| Formula | Symmetry | Case | Functional | Remark | Result |
|---|---|---|---|---|---|
| Al6CrO12 (aluminum chromium oxide) | R-3, No. 148 | - | ML-r²SCAN | - | predicted energy band gap 0.80 eV |
| RbHoS2(10-14) (R-3m) deposited on AgInSe2(110) (I-42d) | - | - | ML-r²SCAN+rVV10 with HSE06 band edges | 4f levels left out | band offset VBM(RbHoS2) − VBM(AgInSe2) -0.67 eV |
| Y2CuIrO6 (yttrium copper iridium oxide) | Cm, No. 8 | - | ML-r²SCAN | - | predicted energy band gap 0.12 eV |
| PaGeMoO6 | P42nm | - | ML-r²SCAN+U | - | hole effective mass 7.0 m₀ |
| SrVMoO6 | P1 | (10-2) surface | ML-r²SCAN+U | - | surface energy per unit area 0.58 J/m² |
| interface between crystalline Pt3W and a-HfO2, with 7 interfacial O atoms per nm² | - | - | ML-r²SCAN | a learned potential made the glass; this method failed a lab check | effective workfunction Φ_eff 5.88 eV |
| amorphous Sb40B8S52 (at.%) | - | - | ML-r²SCAN with HSE06's shift | a learned potential made the glass; this method failed a lab check | predicted optical gap E_opt from Tauc extrapolation 1.26 eV |
| C12H12Br2Mo2O3 | P-1, No. 2 | - | ML-r²SCAN+rVV10 | - | predicted energy band gap 2.14 eV |
| amorphous AlO0.93N0.38 | - | - | ML-r²SCAN with HSE06's shift | a learned potential made the glass; this method failed a lab check | predicted optical gap E_opt from Tauc extrapolation 4.52 eV |
| Hf-Ru-In compound HfRuIn5 | P4/mmm, No. 123 | (0 0 1)-oriented surface | ML-r²SCAN | - | surface energy per unit area 0.87 J/m² |
| Fm-3m Ba2MgWO6(110) on R-3m RbLaS2(10-14) | - | - | ML-r²SCAN+rVV10 with HSE06 band edges | - | band offset VBM(Ba2MgWO6) − VBM(RbLaS2) -1.69 eV |
| ZrRu on top of Cd2SeTe(110) | - | - | ML-r²SCAN with HSE06 band edges | this method failed a lab check | n-type SBH -0.29 eV |
| junction between BaSnO3 and AgTaO3, strained to SrTiO3 (001) | - | - | an ML model of a dielectric-dependent hybrid with spin–orbit coupling | this method failed a lab check | band offset CBM(AgTaO3) − CBM(BaSnO3) 0.60 eV |
| KNbO3/PbZr0.25Ti0.75O3 on SrTiO3(001) | - | - | an ML model of a dielectric-dependent hybrid with spin–orbit coupling | this method failed a lab check | band offset CBM(PbZr0.25Ti0.75O3) − CBM(KNbO3) 0.54 eV |
| junction between β-Al1.25In0.5Ga0.25O3 and β-Al1.25In0.25Ga0.5O3, strained to β-Al1.25In0.5Ga0.25O3 (−201) | - | - | an ML model of a dielectric-dependent hybrid with spin–orbit coupling | this method failed a lab check | band offset CBM(β-Al1.25In0.25Ga0.5O3) − CBM(β-Al1.25In0.5Ga0.25O3) 0.08 eV |
| junction between Ga0.9375In0.0625As and MgTe0.375Se0.625, strained to Hg0.125Cd0.875Te (001) | - | - | ML-HSE06 with spin–orbit coupling | this method failed a lab check | band offset VBM(In0.0625Ga0.9375As) − VBM(MgSe0.625Te0.375) 1.29 eV |